Neural-network predictions for known or invented materials (not first-principles results).

rhombohedral ScAlCS (R-3m), temperature: 300 by ML-DFT-r2SCAN => average LTC at 300 K excluding isotope scattering, from r2SCAN Boltzmann transport calculations 20.3 W/(m·K)
Cr4OF11 (P2) by ML-r2SCAN+U => predicted VBM–CBM gap 1.02 eV
non-crystalline Ta0.11Ge0.08As0.34Te0.47 by ML-r2SCAN+rVV10 (remark: a learned potential made the glass) => energy of formation ΔE_f -0.03 eV per atom
tetragonal Hf4MnP (P4/mcc) by ML-DFT-r2SCAN => incompressibility 122 GPa
trigonal Hf3Be3WN8 (P-3m1) by ML-DFT-r2SCAN (remark: without LO-TO splitting) => highest Γ-point phonon frequency 872 cm-1
hexagonal YCu2In(10-11) slab (P63/mmc) by ML-RPBE => OH adsorption energy (RPBE) -1.66 eV
R-3m Ba3Nb2O8(0001) on P-3m1 TiS2(0001) by ML-r2SCAN+rVV10 (remark: this method failed a lab check) => work of separation per unit area 0.33 J/m²
cubic CsBr(100) slab (Fm-3m), from the bulk band edges by ML-DFT-HSE06 => ionization potential 6.44 eV